Key facts about PbS2
• ML-estimated hardness: 2.5 GPa